Rough figures, taken from calculations and perturbed at random

approximate HSE06 run on monoclinic ZrO2, Ta_Zr–La_Zr finished: E(1+/0) - E_VBM = 0.93 eV
approximate HSE06 run on monoclinic HfO2 [P21/c], Y_Hf–C_O (remark: C_O–Y_Hf(+5) has rearranged away from the named sites; C_O–Y_Hf(+5) may not be converged; the host may rearrange around C_O(+6); C_O(+6) may not be converged) finished: pair binding energy (positive if bound) for (C_O-Y_Hf)^{5+} formed from C_O^{6+} + Y_Hf^{1-} = 1.57 eV